Machine-learning estimates, not calculations

Calculations on Fm-3m Ir(100) on I4/mcm Ir3Si(110) with estimated r2SCAN+rVV10 yield a W_sep of 6.5 J/m2.
Calculations on P-3m1 TiSe2(0001) on P6/mmm NbB2(0001) with estimated r2SCAN+rVV10 yield a W_sep of 2.5 J/m2.
With estimated r2SCAN+rVV10, we obtain for manganese arsenide (10-10) on a zirconium (0001) substrate a W_sep of 3.1 J/m2.
Calculations on PdHg (101) on a Co₂MnSi (211) substrate with estimated r2SCAN+rVV10 yield a W_sep of 2.7 J/m2.
Calculations on Ru₅Si₃ (100) on an AlGaN₂ (010) [wurtzite (10-10)] substrate with estimated r2SCAN+rVV10 (remark: this method failed a lab check: work of separation) yield a W_sep of 2.8 J/m2.
Calculations on Pm-3m YZn(110) on F-43m CuBr(110) with estimated r2SCAN+rVV10 (remark: this method failed a lab check: work of separation) yield a W_sep of 1.8 J/m2.
Calculations on iridium (111) on a magnesium silicon arsenide (110) substrate with estimated r2SCAN+rVV10 (remark: this method failed a lab check: work of separation) yield a W_sep of 2.9 J/m2.
Calculations on Hf₅Al₃N (10-10) on a titanium hydride (101) substrate with estimated r2SCAN+rVV10 yield a W_sep of 2.5 J/m2.